ML-PBEsol+SOC gives Ir<sub>9</sub>TiTa<sub>5</sub>Er<sub>3</sub> (P3m1) a resistivity ρ at 300 K of 86 uOhm cm. ML-r2SCAN meta-GGA gives LuTcNb (P4/nmm) a resistivity ρ at 300 K of 25.9 uOhm cm.